Properties predicted by machine learning.

We ran ML-r²SCAN+rVV10 on Li2S(111) deposited on GaAs(110), coincidence cell 2 (remark: this method failed a lab check) and found that its work of interfacial separation is 0.3 J m-2.
We ran ML-r²SCAN+rVV10 on Bi12GeO20(100) deposited on PdS(001) (remark: this method failed a lab check) and found that its work of interfacial separation is 0.9 J m-2.
When CaNb2O4(100) deposited on BaAg2(011) is calculated with ML-r²SCAN+rVV10 (remark: this method failed a lab check), the work of interfacial separation is 1.2 J m-2.
When P63/mmc Dy(10-11) on Fm-3m BaO(100), fit 2 is calculated with ML-r²SCAN+rVV10 (remark: this method failed a lab check), the work of interfacial separation is 1.3 J m-2.
When Nb5N6(0001) deposited on B6As(01-12) is calculated with ML-r²SCAN+rVV10 (remark: this method failed a lab check), the work of interfacial separation is 2.6 J m-2.
We ran ML-r²SCAN+rVV10 on Pmmn Cu3Sn(001) on Cmc21 Gd3GaO6(110) (remark: this method failed a lab check) and found that its work of interfacial separation is 0.9 J m-2.
We ran ML-r²SCAN+rVV10 on CaO(100) deposited on TiSi(001) (remark: this method failed a lab check) and found that its work of interfacial separation is 1.1 J m-2.
We ran ML-r²SCAN+rVV10 on AlPO4(10-10) deposited on Gd2Sn2O7(110) (remark: this method failed a lab check) and found that its work of interfacial separation is 1.1 J m-2.
When I4/mcm V5Si3(100) on I4/mmm Ba2HfS4(001) is calculated with ML-r²SCAN+rVV10 (remark: this method failed a lab check), the work of interfacial separation is 1.6 J m-2.
We ran ML-r²SCAN+rVV10 on SrO(100) deposited on trigonal SiO2(10-10) (remark: this method failed a lab check) and found that its work of interfacial separation is 2.4 J m-2.
When Zn3P2(001) deposited on SnO2(100) is calculated with ML-r²SCAN+rVV10 (remark: this method failed a lab check), the work of interfacial separation is 0.8 J m-2.
We ran ML-r²SCAN+rVV10 on Immm RbO(001) on Pnma Cr3C2(001) (remark: this method failed a lab check) and found that its work of interfacial separation is 0.5 J m-2.
When NaF(100) deposited on BaSnO3(110) is calculated with ML-r²SCAN+rVV10 (remark: this method failed a lab check), the work of interfacial separation is 0.6 J m-2.
We ran ML-r²SCAN+rVV10 on CaCO3(10-14) deposited on KNdTe2(10-14) (remark: this method failed a lab check) and found that its work of interfacial separation is 0.6 J m-2.
When Ca2Nb2O7(110) deposited on ferroelectric orthorhombic HfO2(110) is calculated with ML-r²SCAN+rVV10 (remark: this method failed a lab check), the work of interfacial separation is 1.7 J m-2.
We ran ML-r²SCAN+rVV10 on ThN(100) deposited on CdBr2(0001) [4H polytype] (remark: this method failed a lab check) and found that its work of interfacial separation is 0.8 J m-2.